Estimates for ideal, clean interfaces

P63/mmc MoS2(0001) on P-3m1 Ag2BaS2(0001) was studied in surrogate r2SCAN+rVV10, where its work of separation W_sep equals 0.48 J/m^2.
Within surrogate r2SCAN+rVV10, the In(101)–Pd2Si(10−11) interface (remark: this method has passed no lab check, and failed one on pairs that react) is found to have a work of separation W_sep of 1.94 J/m^2.
SrSn2As2(0001) on a PtSi(101) substrate was studied in surrogate r2SCAN+rVV10, where its work of separation W_sep equals 1.36 J/m^2.
Ti3AlC2(0001) on a Co2FeSi(110) substrate was studied in surrogate r2SCAN+rVV10, where its work of separation W_sep equals 4.69 J/m^2.
P63mc MoN(10-10) on Cmc21 Bi2GeO5(100) was studied in surrogate r2SCAN+rVV10 (remark: this method failed a lab check: work of separation), where its work of separation W_sep equals 1.62 J/m^2.
Ru7B3(11-20) on an Ir(110) substrate was studied in surrogate r2SCAN+rVV10, where its work of separation W_sep equals 5.51 J/m^2.
Nb5N6(10-10) on a CaGeN2(110) substrate was studied in surrogate r2SCAN+rVV10 (remark: this method failed a lab check: work of separation), where its work of separation W_sep equals 2.97 J/m^2.
PtSb(10-10) on a bcc W(110) substrate was studied in surrogate r2SCAN+rVV10, where its work of separation W_sep equals 2.79 J/m^2.
the Ce(001)–diamond-type C(110) interface was studied in surrogate r2SCAN+rVV10 (remark: this method failed its lab check), where its work of separation W_sep equals 4.3 J/m^2.
MoP(0001) on an YNi2(111) substrate was studied in surrogate r2SCAN+rVV10, where its work of separation W_sep equals 3.6 J/m^2.
Within surrogate r2SCAN+rVV10, ZrTe2(0001) on a RbErO2(10-14) substrate (remark: this method failed a lab check: work of separation) is found to have a work of separation W_sep of 0.4 J/m^2.
ScAl3(100) on a Pd13Te3(100) substrate was studied in surrogate r2SCAN+rVV10, where its work of separation W_sep equals 4.28 J/m^2.
Within surrogate r2SCAN+rVV10, Gd2BiO2(101) on a Tc(10-10) substrate is found to have a work of separation W_sep of 2.27 J/m^2.
Within surrogate r2SCAN+rVV10, Mo(110) on a perovskite CaSnO3(010) substrate (remark: this method failed a lab check: work of separation) is found to have a work of separation W_sep of 3.21 J/m^2.
Within surrogate r2SCAN+rVV10, Pd5B2(100) on a Mg(10-10) substrate is found to have a work of separation W_sep of 3.02 J/m^2.
Within surrogate r2SCAN+rVV10, Ta2Ni(211) on a Ni3C(11-23) substrate is found to have a work of separation W_sep of 5.86 J/m^2.
Within surrogate r2SCAN+rVV10, Ni3Si(110) on a LaCd(110) substrate is found to have a work of separation W_sep of 3.52 J/m^2.
Within surrogate r2SCAN+rVV10, PdCoO2(01-15) on a CsAu(110) substrate (remark: this method failed a lab check: work of separation) is found to have a work of separation W_sep of 1.14 J/m^2.
Within surrogate r2SCAN+rVV10, hexagonal C(0001) on a TaB2(10-11) substrate is found to have a work of separation W_sep of 0.34 J/m^2.
NbB2(11-20) on a PdGa(100) substrate was studied in surrogate r2SCAN+rVV10, where its work of separation W_sep equals 2.7 J/m^2.
Ru2Si(100) on an YIr2(110) substrate was studied in surrogate r2SCAN+rVV10, where its work of separation W_sep equals 4.89 J/m^2.
Within surrogate r2SCAN+rVV10, cubic CdS(110) on a rhombohedral Al2O3(0001) substrate is found to have a work of separation W_sep of 1 J/m^2.
Within surrogate r2SCAN+rVV10, Fm-3m VH2(111) on P-3m1 Ba5Nb4O15(0001) (remark: this method failed a lab check: work of separation) is found to have a work of separation W_sep of 0.47 J/m^2.
Within surrogate r2SCAN+rVV10, NbC(100) on a CaCd2As2(0001) substrate (remark: this method failed a lab check: work of separation) is found to have a work of separation W_sep of 0.9 J/m^2.